Neural-network predictions for materials that may not exist (not simulated directly):

## Cs2NpI2Br4 (10-14) (R-3)
an ML model of the study of adsorption in HSE06 (starting from r2SCAN's structures) results
CO adsorption energy (HSE06): -0.05 eV

## Li5HgSe (001) (P4/mmm)
ML-r²SCAN results
ΔE_CO* (r2SCAN): -0.94 eV

## LaMnPd6 (210) (Fm-3m)
ML-r²SCAN results
F adsorption energy (r2SCAN): -1.60 eV

## AgMgBr3 (11-20) (R3c)
ML-r²SCAN results
H adsorption energy (r2SCAN): 1.50 eV

## Mn3Ni20As6 (Fm-3m), (111) surface
ML-r²SCAN results
ΔE_NH3* (r2SCAN): -0.98 eV

## HfCoGa5 (102) (P4/mmm)
ML-RPBE results
E_ads(O) from RPBE: -0.78 eV

## ordered Hf0.5Zr1.5N (20-21) (P-3m1)
ML-r²SCAN results
F adsorption energy (r2SCAN): -3.34 eV

## Ga2Sn2O5 (Pbcn), (010) surface
ML-r²SCAN results
ΔE_CO* (r2SCAN): -0.16 eV

## Hf3Ge3Te (100) (I-43m)
ML-RPBE results
E_ads(H) from RPBE: -0.03 eV

## Ti3B4 (110) (Immm)
ML-RPBE results
E_ads(O) from RPBE: -2.28 eV

## Ni3Pd3Pt2 (02-27) (R3)
ML-r²SCAN results
N adsorption energy (r2SCAN): -0.02 eV

## SrAu3Ga (20-21) (P6_3/mmc)
ML-RPBE results
E_ads(C) from RPBE: 3.86 eV

## calcium pyroarsenate (Ca2As2O7) (P6_3), (10-10) surface
an ML model of the study of adsorption in HSE06 (starting from r2SCAN's structures) results
OH adsorption energy (HSE06): 1.86 eV

## Ba5Al6O14 (P21/c), (101) surface
an ML model of the study of adsorption in HSE06 (starting from r2SCAN's structures) results
fluorine adsorption energy calculated with the HSE06 hybrid functional: -0.21 eV

## La5Y10Si12 (201) (P4/mmm)
ML-RPBE results
CO adsorption energy using the revised PBE functional of Hammer, Hansen and Nørskov: -1.92 eV

## HoInB2Ir3 (010) (C222_1)
ML-r²SCAN results
H adsorption energy (r2SCAN): -0.67 eV

## La8Ce3In4Rh (P63mc), (10-12) surface
an ML model of the study of adsorption in HSE06 (starting from r2SCAN's structures) results
sulfur adsorption energy calculated with the HSE06 hybrid functional: -3.65 eV

## La5CTe4 (130) (I4)
an ML model of the study of adsorption in HSE06+D4 (starting from r2SCAN+rVV10's structures) results
O* adsorption energy ΔE_ads (hybrid DFT, HSE06+D4): -2.19 eV

## Ir2HfAl (110) (Fm-3m)
ML-BEEF-vdW, on RPBE's structures results
E_ads(H) from BEEF-vdW: -0.57 eV

## BaZr3Ti4Ga2Ni4 (111) (Cmcm)
ML-BEEF-vdW, on RPBE's structures results
BEEF-vdW-computed energy of adsorption for CO: -2.63 eV

## Nb3Co3Ag (Fd-3m), (331) surface
ML-BEEF-vdW, on RPBE's structures results
BEEF-vdW-computed energy of adsorption for OH: -1.65 eV

## ZrMg (110) (P4/mmm)
ML-RPBE results
E_ads(O) from RPBE: -2.60 eV

## Ni3MnTe4 (10-12) (P-3m1)
ML-r²SCAN results
H adsorption energy (r2SCAN): 0.12 eV

## MgBeO2 (Pna21), (100) surface
an ML model of the study of adsorption in HSE06+D4 (starting from r2SCAN's structures) results
H* adsorption energy ΔE_ads (hybrid DFT, HSE06+D4): 1.13 eV

## GdZnAsSe (102) (P4/nmm)
an ML model of the study of adsorption in HSE06+D4 (starting from r2SCAN's structures) results
adsorption energy E_ads of CO calculated using HSE06 with the D4 dispersion correction: -0.55 eV

## HoRu2SiC (Cmcm), (100) surface
an ML model of the study of adsorption in HSE06 (starting from r2SCAN's structures) results
carbon adsorption energy calculated with the HSE06 hybrid functional: 1.88 eV

## BaZnO2 (P3121), (01-12) surface
ML-r²SCAN results
ΔE_NH3* (r2SCAN): -1.08 eV

## SrScSbS (001) (P4/nmm)
ML-r²SCAN results
H adsorption energy (r2SCAN): 0.81 eV

## Cu13N2 (101) (P-1)
an ML model of the study of adsorption in HSE06+D4 (starting from r2SCAN's structures) results
adsorption energy E_ads of COOH calculated using HSE06 with the D4 dispersion correction: -1.36 eV

## BaAu5Cu2 (Immm), (103) surface
ML-RPBE results
CO adsorption energy using the revised PBE functional of Hammer, Hansen and Nørskov: -0.47 eV

## CaSn2P2 (10-10) (P6_3/mmc)
ML-r²SCAN results
H adsorption energy (r2SCAN): -0.03 eV

## Sr2Al2O5 (Ima2), (010) surface
ML-r²SCAN results
H adsorption energy (r2SCAN): 0.01 eV